ML estimates for materials that may not exist:

When amorphous Si19Sb20Te61 is calculated with ML-r2SCAN+rVV10 (remark: a learned potential made the glass), the formation energy per atom is 0.02 eV per atom.
We ran ML-r2SCAN+rVV10 on amorphous Si84B16 oxynitride with 36% N (remark: a learned potential made the glass) and found that its formation energy per atom is -2.12 eV per atom.
When amorphous As0.06Te0.54Se0.4 is calculated with ML-r2SCAN+rVV10 (remark: a learned potential made the glass), the formation energy per atom is 0.10 eV per atom.
When amorphous Hf0.37C0.42N0.21 (2.196 g/cm3) is calculated with ML-r2SCAN+rVV10 (remark: a learned potential made the glass), the formation energy per atom is -0.91 eV per atom.
When amorphous S57Ti18Ge5Se20 is calculated with ML-r2SCAN+rVV10 (remark: a learned potential made the glass), the formation energy per atom is -0.66 eV per atom.
When amorphous Hf0.43Ti0.29Zr0.2Nb0.08O2.04 is calculated with ML-r2SCAN+rVV10 (remark: a learned potential made the glass), the formation energy per atom is -3.53 eV per atom.
When amorphous Lu0.86Al0.14O1.5 is calculated with ML-r2SCAN+rVV10 (remark: a learned potential made the glass), the formation energy per atom is -3.64 eV per atom.
When amorphous Al54In46 oxide is calculated with ML-r2SCAN+rVV10 (remark: a learned potential made the glass), the formation energy per atom is -2.54 eV per atom.
When amorphous Y0.55Nb0.45O1.95 is calculated with ML-r2SCAN+rVV10 (remark: a learned potential made the glass), the formation energy per atom is -3.43 eV per atom.
We ran ML-r2SCAN+rVV10 on amorphous In43Zn40Sn17 oxide (remark: a learned potential made the glass) and found that its formation energy per atom is -1.70 eV per atom.
When amorphous Ti0.86W0.1Ge0.04O2.1 is calculated with ML-r2SCAN+rVV10 (remark: a learned potential made the glass), the formation energy per atom is -3.09 eV per atom.
We ran ML-r2SCAN+rVV10 on amorphous In64Zn21As15 oxide (remark: a learned potential made the glass) and found that its formation energy per atom is -1.74 eV per atom.
We ran ML-r2SCAN+rVV10 on amorphous Ge0.13Sb0.05Te0.82 (remark: a learned potential made the glass) and found that its formation energy per atom is 0.09 eV per atom.
We ran ML-DFT (r2SCAN) on amorphous Ni0.59In0.26Cr0.15 (remark: a learned potential made the glass) and found that its formation energy per atom is 0.10 eV per atom.
When amorphous Ba0.52In0.15Se0.33 is calculated with ML-r2SCAN+rVV10 (remark: a learned potential made the glass), the formation energy per atom is -1.35 eV per atom.
When amorphous Ge10Se38Te52 is calculated with ML-r2SCAN+rVV10 (remark: a learned potential made the glass), the formation energy per atom is 0.03 eV per atom.
We ran ML-r2SCAN+rVV10 on amorphous Hf0.5Si0.24Ga0.14Mg0.12O1.81 (remark: a learned potential made the glass) and found that its formation energy per atom is -3.24 eV per atom.
We ran ML-r2SCAN+rVV10 on amorphous Sc0.55W0.45O2.175 (remark: a learned potential made the glass) and found that its formation energy per atom is -2.96 eV per atom.
When amorphous Si28In27Ag26Zn19 oxide is calculated with ML-r2SCAN+rVV10 (remark: a learned potential made the glass), the formation energy per atom is -1.94 eV per atom.
We ran ML-r2SCAN+rVV10 on amorphous Ga0.9Zr0.1O1.55 (remark: a learned potential made the glass) and found that its formation energy per atom is -2.19 eV per atom.
We ran ML-r2SCAN+rVV10 on amorphous Si52Al36Y12 oxide (remark: a learned potential made the glass) and found that its formation energy per atom is -3.14 eV per atom.
When amorphous SiAlOxNy (Si:Al = 66:34, O:N = 86:14) is calculated with ML-r2SCAN+rVV10 (remark: a learned potential made the glass), the formation energy per atom is -2.71 eV per atom.
When amorphous Ge0.18Si0.29Se0.4S0.13 is calculated with ML-r2SCAN+rVV10 (remark: a learned potential made the glass), the formation energy per atom is -0.27 eV per atom.
We ran ML-r2SCAN+rVV10 on amorphous SiYOxNy (Si:Y = 63:37, O:N = 50:50) (remark: a learned potential made the glass) and found that its formation energy per atom is -2.33 eV per atom.